ML-r²SCAN predicts that Ag₆Mo₄Se₆S₅ (space group P4₃2₁2, #96) (temperature: 300) has an average LTC at 300 K excluding isotope scattering, from r2SCAN Boltzmann transport calculations of 1.5 W m-1 K-1. ML-r²SCAN predicts that Al₂SiO₅ (space group Pnma, #62) (temperature: 300) has an average LTC at 300 K excluding isotope scattering, from r2SCAN Boltzmann transport calculations of 20 W m-1 K-1. ML-r²SCAN gives TlZn3Si3P11 (space group P-1) (at 300 K) an isotopically pure lattice thermal conductivity of 2.2 W m-1 K-1. ML-r²SCAN predicts that Ba₂LaAg₅Te₆ (space group C2/m, #12) (T = 300 K) has an isotopically pure lattice thermal conductivity of 0.5 W m-1 K-1.